Estimates, from a fitted model

For each compound: ML-estimated formation enthalpy [eV/atom]; ML-estimated θ_D [K]; ML-estimated Young modulus [GPa]; ML-estimated melting point [K]
H3NO3 (P-1) | -0.57 280 18 300
Al6O26Sr7V4 | -3.19 450 110 1800
O4Zn3 (P42/mbc) | -1.49 420 120 1500
MgNiC2O6 | -1.90 660 170 1400
AlCs4Pd6S12Sb | -0.83 170 28 1000
GdP3Rh9 | -0.76 310 210 1800
HfI4O | -1.24 130 25 790
Al0.85In0.15N | -1.39 770 270 2300
Br3V4 | -0.72 230 55 1300
Hf3N9Pr5 | -1.78 390 230 2300
praseodymium orthoborate | -3.40 460 140 1800
Ca3O12Se2Sm4V2 | -3.19 380 120 1800
SiAgF5 (C2/c) | -2.77 260 34 560
Lu5Sn3 | -0.75 230 120 2100
NaOSr | -1.84 240 28 1200
Pr3Co2H3O9 | -2.36 410 140 1500
CoGd (Pm-3m) | -0.17 240 80 1300
AgCsSe | -0.83 140 27 1000
Cl6LuNaRb2 | -2.44 200 29 1100
H2NTl | 0.05 160 24 460
AlRu3 | -0.22 390 240 2100
Bi4PtSe8 | -0.32 160 45 1000
CeGa3Se6 | -1.15 220 57 1300
Ga12SiSn10 | -0.04 230 71 470
Cr2Li4O11W | -2.08 380 65 870
CaTiSnO5 | -2.85 490 160 1800
Hg3MoO6 | -1.11 180 49 920
PtSr | -0.76 200 70 1700